Estimated by a model fitted to DFT

ML-estimated HSE06 gives As substituting for N next to a Fe_i interstitial in wurtzite AlN (P63mc) a E_B (neutral) of 0.34 eV.
surrogate HSE06 predicts that Hf on Ga's site next to interstitial Cu in wurtzite GaN (remark: shallow levels aren't counted) has a +2/0 charge-state transition energy above the VBM of 2.5 eV.
estimated HSE06 predicts that Ba on the Hf sublattice in the first coordination shell of the La_Hf substitutional defect in monoclinic HfO2 (P21/c) (remark: shallow levels aren't counted) has a transition level above valence band (-1/-3) of 1.86 eV.
estimated HSE06 predicts that Li on Zr's site next to Sc on Zr's site in monoclinic ZrO2 has a neutral binding energy of 0.94 eV.
surrogate HSE06 predicts that Ti on the Y site beside Li at an Y site in bixbyite Y2O3 has a binding energy, neutral complex from neutral partners of 3.33 eV.
ML-HSE06 gives a single Cr interstitial immediately neighbouring substitutional Ti on the Hf site in HfZrO4 (Pc) (an ordered alloy) a binding energy (positive if they attract) (Ti_Hf(-2) + Cr_i(-1) → Ti_Hf–Cr_i(-3)) of 0.23 eV.
ML-predicted HSE06 gives the P_Si substitutional defect as a nearest neighbour of Te at a site normally held by Si in 4H-SiC (P63mc) (remark: shallow levels aren't counted) a CBM-referenced depth of ε(0/-1) of 0.02 eV.
ML-estimated HSE06 gives F(As) diffusing via V(As) in the -1 charge state in GaAs (zinc-blende) a migration energy of 2.35 eV.